| crystal | space group | system | theory | remark | result |
|---|---|---|---|---|---|
| Ca4Ir7As6 | Im-3m | - | ML-DFT-r2SCAN | - | bulk modulus K 148 GPa |
| OsIn | Pm-3m | - | ML-r2SCAN-L | - | ΔH_f 0.3 eV atom⁻¹ |
| Sc2RhAu (210) surface | P4/mmm | - | ML-DFT-r2SCAN | - | surface energy σ 1.5 J/m2 |
| Fe4CoPt3 (100) surface | Pna2_1 | - | ML-DFT-r2SCAN | - | surface energy σ 2.0 J/m2 |
| Na7In6Sb7S7O14 | C2/c | vacancy on the sodium sublattice, in the growth environment that most promotes this defect | ML-r2SCAN with HSE06 band edges | further charges may be stable | energy of defect formation with the Fermi level at the gap centre 0.6 eV |
| ZrNbAl (111) surface | Amm2 | - | ML-DFT-r2SCAN | - | work function Φ 3.8 eV |
| BaCa3Al3 | R-3m | - | ML-DFT-r2SCAN | - | intraband plasma frequency 2.1 eV |
| Sr3Rh4Zn4 | C2/m | - | ML-DFT-r2SCAN | - | estimated VBM–CBM gap 0.0 eV |
| amorphous zirconium tellurium tantalum oxide (Zr0.53Te0.35Ta0.12O2.06) | - | - | ML-r2SCAN+rVV10 | a learned potential made the glass | formation energy E_f -2.7 eV atom⁻¹ |
| interface between Ti2Pd and GaP (001) | - | - | ML-r2SCAN with HSE06 band edges | this method failed a lab check | electron barrier height 1.0 eV |
| Cs3Sc3Se2S4 | R-3m | - | ML-DFT-r2SCAN | - | high-frequency relative permittivity 5.7 |
| a-Y0.6Mg0.4O1.3 on a SiGe substrate | - | - | ML-r2SCAN with hybrid band edges | a learned potential made the glass; this method failed a lab check | conduction band offset (insulator minus the semiconductor) 2.0 eV |
| NaTlGePd2 | C2 | - | ML-DFT-r2SCAN | - | electron-phonon resistivity at 300 K 34 μΩ-cm |
| LiCdGaP2 | P-4m2 | - | ML-DFT-r2SCAN | - | r2SCAN electronic dielectric constant 10 |
| interface between Pt3Te4 and ZnSe (001) | - | - | ML-r2SCAN with HSE06 band edges | this method failed a lab check | electron barrier height 1.7 eV |
| TiNb2Mo3 (01-12) surface | P-3m1 | - | ML-DFT-r2SCAN | - | work function Φ 4.5 eV |
| YAsS | Pnma | (210) surface | ML-DFT-r2SCAN | - | surface energy σ 0.7 J/m2 |
| CoMnCr4S8 | F-43m | vacancy on the sulfur sublattice | ML-DD-RSH-CAM | further charges may be stable | (0/-) defect level above the top of the valence band 2.0 eV |
| ordered Ba0.25Ca0.75Se | P6_3/mmc | - | ML-r2SCAN+rVV10 | - | estimated VBM–CBM gap 2.2 eV |
| N4O6 (010) surface | P2_1/c | - | ML-r2SCAN+rVV10 | - | ionization energy 7.6 eV |
| VZn2CoCu6Ge2 | Pc | - | ML-DFT-r2SCAN | - | bulk modulus K 136 GPa |
| Y3IrN | Cmcm | - | ML-DFT-r2SCAN | - | ΔH_f -1.1 eV atom⁻¹ |
| hexagonal LiPd (0001) on a spinel MgIn2S4 (100) substrate | - | - | ML-r2SCAN+rVV10 | this method failed a lab check | work of separation W_sep 1.9 J/m2 |
| Ni6RuZn | I41/amd | - | ML-DFT-r2SCAN | - | ΔH_f 0.0 eV atom⁻¹ |
| monolayer WSe2 on NbSe2 | - | - | ML-r2SCAN+rVV10 with HSE06 band edges | this method failed a lab check | electron barrier height 1.8 eV |
| Y10Sn4C3 | I4/mmm | - | ML-DFT-r2SCAN | - | ΔH_f -0.8 eV atom⁻¹ |
| BaGeO3 | I4_1/a | substitutional aluminum on the germanium site | ML-DFT-HSE06 | further charges may be stable | (0/-) defect level above the top of the valence band 1.2 eV |
| Cu2CdSiTe2S2 | C2 | - | ML-DFT-r2SCAN | - | high-frequency relative permittivity 9 |
| HfGe | Pnma | Ge migration by the vacancy mechanism, path: the easiest | ML-r2SCAN on a learned potential's paths | - | E_mig 0.7 eV |
| amorphous Al64Ti36 oxide | - | - | ML-DFT-r2SCAN | a learned potential made the glass | low-frequency dielectric constant 15 |
| Rh | Fm-3m | dilute Pd solute | ML-DFT-r2SCAN | - | solution energy referenced to the solute's elemental chemical potential 0.3 eV |
| LiZn2GaS4 (001) surface | I-42m | - | ML-DFT-r2SCAN | - | surface energy σ 0.7 J/m2 |